| Compound | Symmetry | Theory | Hole effective mass mh* [m₀] |
|---|---|---|---|
| monoclinic Mn4CuO8 | C2/m | ML-r2SCAN+U | 2.18 |